La2Hf3N6 (C2/m), (20-1) surface; ML-DFT-r2SCAN; γ_surf 1.0 J/m²
Ga₂CaSe₄ (Cccm, no. 66), (011) facet; ML-r2SCAN+rVV10; γ_surf 0.4 J/m²
VSi₂O₂N₃ (Cmcm, no. 63), (131) facet; ML-DFT-r2SCAN; γ_surf 1.7 J/m²
CaCd4Se5 (I4/m), (130) surface; ML-r2SCAN+rVV10; γ_surf 0.5 J/m²
RuK₃H₇ (P4₂/mnm, no. 136), (100) facet; ML-DFT-r2SCAN; γ_surf 0.3 J/m²
BiZnBa₂P (P2₁/m, no. 11), (101̄) facet; ML-r2SCAN+rVV10; γ_surf 0.5 J/m²
NbOsSi (P-62m), (10-11) surface; ML-DFT-r2SCAN; γ_surf 2.6 J/m²
Li25Zr12CN23 (Cm), (010) surface; ML-DFT-r2SCAN; γ_surf 1.5 J/m²
MgLa₂Ge₂ (P4/mbm, no. 127), (210) facet; ML-DFT-PBEsol; γ_surf 1.1 J/m²
W₃₁In₅TaPu (Fm3̄m, no. 225), (211) facet; ML-DFT-r2SCAN; γ_surf 3.0 J/m²
MoBa₃As₄Se (Imma, no. 74), (103) facet; ML-DFT-r2SCAN; γ_surf 0.4 J/m²
W₃Ba₅O₁₄ (Aea2, no. 41), (100) facet; ML-DFT-r2SCAN; γ_surf 0.6 J/m²
MgCu₂SiO₅ (C2/m, no. 12), (010) facet; ML-r2SCAN+U; γ_surf 1.1 J/m²
Sc2TiPd3 (Immm), (112) surface; ML-DFT-PBEsol; γ_surf 1.5 J/m²
Sc4NiRh (R-3m), (02-21) surface; ML-DFT-r2SCAN; γ_surf 1.3 J/m²
GaBi₂AsSe₆ (P3m1, no. 156), (112̄0) facet; ML-r2SCAN+rVV10; γ_surf 0.5 J/m²
Au5Al6O12 (P-62m), (21-30) surface; ML-DFT-r2SCAN; γ_surf 1.2 J/m²
DyLa₂H₃I₆ (P3̄m1, no. 164), (0001) facet; ML-r2SCAN+rVV10; γ_surf 0.1 J/m²
K2Mg3S6 (C2), (001) surface; ML-r2SCAN+rVV10; γ_surf 0.3 J/m²
Ti11Cd3Ge6C6 (Pmm2), (111) surface; ML-RPBE; γ_surf 1.2 J/m²
Ag₂Cs₃Br₂Cl₃ (I4/mmm, no. 139), (110) facet; ML-r2SCAN+rVV10; γ_surf 0.3 J/m²
RuZrB (P6̄2m, no. 189), (112̄1) facet; ML-DFT-r2SCAN; γ_surf 2.7 J/m²
Sc₂Zn₃Se₆ (R3, no. 146), (011̄2) facet; ML-r2SCAN+rVV10; γ_surf 0.6 J/m²
Ru₄WTa₃ (Im3̄m, no. 229), (111) facet; ML-DFT-r2SCAN; γ_surf 2.6 J/m²